| Formula | Symmetry | System | Theory | Remark | Defect formation energy of the 0 charge state for E_F at the valence band edge [eV] |
|---|---|---|---|---|---|
| Cu2CdGeSe4 | I-42m | Sb on Ge's site, in the growth that favours it most | ML-r2SCAN with HSE06 band edges | further charges may be stable | 1.2 |
| rhombohedral Ce2P2Se | R-3m | F at the Se position (FSe), in the growth that favours it most | ML-r2SCAN+rVV10 with HSE06 band edges | further charges may be stable | 0.9 |
| Sr2MnAs2 | Cmc21 | Rb on Sr's site, in the growth that favours it most | ML-r2SCAN+rVV10 with HSE06 band edges | further charges may be stable | 1.4 |
| monoclinic lutetium tantalum oxide (LuTaO4) | C2/c | Zr at the Lu position (ZrLu), in the growth that favours it most | ML-r2SCAN with HSE06 band edges | further charges may be stable | 0.7 |
| monoclinic cobalt scandium oxide (CoSc3O6) | C2 | Co vacancy (VCo), in the growth that favours it most | ML-r2SCAN with HSE06 band edges | further charges may be stable | 4.8 |
| trigonal barium calcium selenide (BaCa2Se3) | P-3m1 | La at the Ca position (LaCa), in the growth that favours it most | ML-r2SCAN+rVV10 with HSE06 band edges | further charges may be stable | 0.4 |
| orthorhombic La2Mg3SiP6 | Pnma | Si self-interstitial (Si_i), in the growth that favours it most | ML-r2SCAN+rVV10 with HSE06 band edges | further charges may be stable | 2.8 |
| hexagonal indium phosphide (InP) | P6_3mc | C at the P position (CP), in the growth that favours it most | ML-r2SCAN+rVV10 with HSE06 band edges | further charges may be stable | 3.0 |
| orthorhombic AsAgS2 | Pnma | S self-interstitial (S_i), in the growth that favours it most | ML-r2SCAN+rVV10 with HSE06 band edges | further charges may be stable | 1.0 |
| cubic ordered Cd0.75Zn0.25Se | P-43m | Sc at the Zn position (ScZn), in the growth that favours it most | ML-r2SCAN with HSE06 band edges | further charges may be stable | 0.8 |
| rhombohedral ZnAlSbTe | R3m | C at the Te position (CTe), in the growth that favours it most | ML-r2SCAN+rVV10 with HSE06 band edges | further charges may be stable | 3.7 |
| cubic lithium niobium selenide (Li3NbSe4) | P-43m | Li self-interstitial (Li_i), in the growth that favours it most | ML-r2SCAN+rVV10 with HSE06 band edges | further charges may be stable | 1.3 |